Output of a DFT surrogate for possibly hypothetical materials (not first-principles results).

Calculations on the Ge–Bi antisite pair in Bi6Ge3S14 (P3, no. 143) (charge: 0) with ML-r2SCAN yield a defect formation energy E_form of a closely spaced antisite pair of 0.76 eV.
With ML-r2SCAN, we obtain for ZnSiN2 (P3m1, no. 156) a clamped-ion permittivity ε∞ computed with the r2SCAN functional of 5.55.
With ML-r2SCAN, we obtain for Sc4Rh12P (P2, no. 3) a formation enthalpy of -0.74 eV/atom.
Calculations on a NbRh/GaN(000-1) Schottky junction with ML-r²SCAN with HSE06 band edges (remark: this method failed a lab check) yield an electron injection barrier of 0.60 eV.
With ML-r²SCAN+rVV10, we obtain for InGeTe (2L) (remark: this method failed a lab check) a work of adhesion (Wad) of 0.253 J m-2.
Calculations on Mn2TiO6 (P4_2/mnm, no. 136) with ML-HSE06 yield a shear modulus μ of 129 GPa.
With ML-G0W0 with spin-orbit coupling, we obtain for Ag16PbSr7Ge8O32 (I-4, no. 82) a predicted band gap of 1.92 eV.
With ML-HSE06 + spin-orbit coupling, we obtain for a GaAs/Si0.125Ge0.75Sn0.125 heterostructure, coherently strained to (110)-oriented Ge (remark: this method failed a lab check) an Ev(GaAs) - Ev(Si0.125Ge0.75Sn0.125) of -0.74 eV.
With ML-r2SCAN, we obtain for KNaTa2Ge4O14(001) surface (P2_1, no. 4) an ionisation energy of 6.28 eV.
With ML-r2SCAN, we obtain for the (01-15) surface of In2FeCo3 (R-3m) a surface energy per unit area of 1.41 J m-2.
Calculations on Gd2W2O9 (P-1) with ML-r2SCAN yield a hole mass of 6.4 mₑ.
Calculations on SrHf0.5Ti0.5O3/KNb0.75Sb0.25O3 on CaZrO3(001) with an ML model of a dielectric-dependent hybrid + spin-orbit coupling (remark: this method failed a lab check) yield an Ec(KNb0.75Sb0.25O3) - Ec(SrHf0.5Ti0.5O3) of -1.49 eV.
Calculations on Ba2SnO4(001) covered by MgF2(101) with ML-r²SCAN+rVV10 (remark: this method failed a lab check) yield an ideal work of separation (W_sep) of 0.63 J m-2.
With ML-r²SCAN+rVV10 with HSE06 band edges, we obtain for C on N's site in ZrNF (R-3m) (remark: further charges may be stable) a trap level Et − Ev (0/1-) of 1.31 eV.
With ML-r2SCAN, we obtain for CrPt5Ge (P4/mmm, no. 123) an incompressibility of 218 GPa.
With an ML model of a dielectric-dependent hybrid + spin-orbit coupling, we obtain for a CaSnO3/LaY0.75Al0.25O3 heterostructure, coherently strained to (001)-oriented PbHf0.75Sn0.25O3 (remark: this method failed a lab check) an Ec(LaAl0.25Y0.75O3) - Ec(CaSnO3) of 2.87 eV.
With ML-r²SCAN with HSE06 band edges, we obtain for Dy on Ba's site in BaTi2O5 (Pnma) (remark: further charges may be stable; 4f levels left out) a trap level Et − Ev (1+/0) of 4.03 eV.
With an ML model of a dielectric-dependent hybrid + spin-orbit coupling, we obtain for a β-AlGaO3/β-Al0.5In0.25Ga1.25O3 heterostructure, coherently strained to (−201)-oriented β-AlIn0.5Ga0.5O3 (remark: this method failed a lab check) an Ev(β-AlGaO3) - Ev(β-Al0.5In0.25Ga1.25O3) of -0.27 eV.
Calculations on Rb2Se(111)/Al4CO4(010) with ML-r²SCAN+rVV10 with HSE06 band edges yield an Ev(Rb2Se) - Ev(Al4CO4) of 3.45 eV.
Calculations on an YB2/AlSb(110) Schottky junction with ML-r²SCAN with HSE06 band edges (remark: this method failed a lab check) yield an electron injection barrier of 0.92 eV.
With ML-r²SCAN+rVV10, we obtain for Rb2AgBi3Se6 (Cm) a hole mass of 0.84 mₑ.
With ML-r2SCAN, we obtain for KSi2(AsO4)3 (Pnma, no. 62) a formation enthalpy of -1.92 eV/atom.
Calculations on melt-quenched amorphous Al0.7Hf0.15Si0.15Ox with ML-r2SCAN (remark: a learned potential made the glass) yield a zero-frequency dielectric constant of 9.2.
Calculations on amorphous iron-tungsten (90 at.% Fe and 10 at.% W) with ML-r2SCAN (remark: a learned potential made the glass) yield a mass density (ρ) of 9.21 g/cm³.